I-42d AgInSe2(101) on P-421m AgYTe2(100) | ML-r2SCAN+rVV10 (remark: this method failed a lab check) | work of separation 0.62 J/m²
a-Ge12Te32S56 | ML-r2SCAN+rVV10 (remark: a learned potential made the glass) | formation energy -0.01 eV/atom
Cs2RbCl3 (100) (Pnma, #62), from the bulk band edges | ML-r2SCAN+rVV10 | ionization potential 6.05 eV
Nb(110)–monolayer HfS2 interface | ML-r2SCAN+rVV10 with HSE06 band edges (remark: this method failed a lab check) | electron barrier 0.44 eV
Fm-3m AgBr(100) on Fm-3m BaS(100) | ML-r2SCAN+rVV10 with HSE06 band edges | valence offset (film less substrate) 0.60 eV
Ta2Si(112) covered by Ir(001) | ML-r2SCAN+rVV10 (remark: this method failed a lab check) | work of separation 5.75 J/m²
Pb3ZrO8 (P1, #1), antisite zirconium on the lead sublattice | ML-HSE (remark: further charges may be stable) | transition level above valence band (0/-1) 2.17 eV
SnSi2S6 (C2/c), at 300 K | ML-r²SCAN | isotopically pure lattice thermal conductivity 2.50 W/(m K)